Surrogate-model predictions

## baddeleyite-type HfO2, extra, interstitial O atom beside a Hf vacancy
ML-HSE06 results
binding energy (positive if they attract) (v_Hf(0) + O_i(0) → v_Hf–O_i(0)): 1.94 eV